Estimated by a model fitted to DFT

Formula & Method & Remark & Work of separation W$_{sep}$ [J/m²] \\
\hline
matlockite-type BaHBr(001) on top of β-Li$_3$Sb(100) & surrogate r2SCAN+rVV10 & - & 0.57 \\
Cu3Au-type HfIr$_3$(100) on top of hexagonal NdGa$_2$(10-11) & surrogate r2SCAN+rVV10 & - & 4.49 \\
Fm-3m Co(110) on R3m GeTe(11-20) & surrogate r2SCAN+rVV10 & this method failed a lab check: work of separation & 2.59 \\
tetragonal Cu$_2$CdSnS$_4$(001) on top of orthorhombic CaTiO$_3$(010) & surrogate r2SCAN+rVV10 & - & 0.85 \\